# Values estimated by a neural network for possibly hypothetical materials (not simulated directly)

amorphous S30Ga19Se51 / ML-r2SCAN+rVV10 (remark: a learned potential made the glass) / formation energy per atom -0.23 eV per atom
amorphous zirconium barium oxynitride (Ba/(Zr+Ba) = 0.12, N/(N+O) = 0.4) / ML-r2SCAN+rVV10 (remark: a learned potential made the glass) / formation energy per atom -2.79 eV per atom
amorphous Fe₀.₄₅Co₀.₃₈B₀.₁₇ alloy / ML-r²SCAN (remark: a learned potential made the glass) / formation energy per atom 0.02 eV per atom
amorphous Nb82Mg18 oxide / ML-r2SCAN+rVV10 (remark: a learned potential made the glass) / formation energy per atom -2.87 eV per atom